Properties predicted by machine learning (not first-principles results):

Na2H3Fe5O10 in R-3m, #166 by ML-r2SCAN+U+rVV10 => bulk modulus 115 GPa
Lu4InN3 in P63/mmc, #194 by ML-DFT-r2SCAN => bulk modulus 134 GPa
Ba6RhPd in C2/m, #12 by ML-DFT-r2SCAN => bulk modulus 12.5 GPa
AuInSe2 in I-42m, #121 by ML-DFT-r2SCAN => bulk modulus 17.7 GPa
InCd2 in P-3m1, #164 by ML-DFT-PBEsol => bulk modulus 50.1 GPa
PtZr7O16 in P1, #1 by ML-DFT-r2SCAN => bulk modulus 201 GPa
Sc2GeTe in P63/mmc, #194 by ML-DFT-r2SCAN => bulk modulus 72 GPa
InSi2AgSbAs3 in Pmna, #53 by ML-DFT-r2SCAN => bulk modulus 61 GPa